melt-quenched amorphous 27.4Al$_2$O$_3$–52.2HfO$_2$–20.4SiO$_2$ (mol%) was studied in ML-r2SCAN+rVV10 (remark: a learned potential made the glass), where its density equals 5.95 g/cm³.

Within ML-r2SCAN+rVV10, melt-quenched amorphous Si$_{0.69}$Hf$_{0.31}$O$_{1.556}$N$_{0.296}$ (remark: a learned potential made the glass) is found to have a density of 4.50 g/cm³.

melt-quenched amorphous W$_{0.43}$La$_{0.3}$Al$_{0.27}$O$_{1.81}$N$_{0.224}$ was studied in ML-r2SCAN+rVV10 (remark: a learned potential made the glass), where its density equals 6.00 g/cm³.

Within ML-r2SCAN+rVV10, melt-quenched amorphous 71Nb$_2$O$_5$–29Ta$_2$O$_5$ (mol%) (remark: a learned potential made the glass) is found to have a density of 5.02 g/cm³.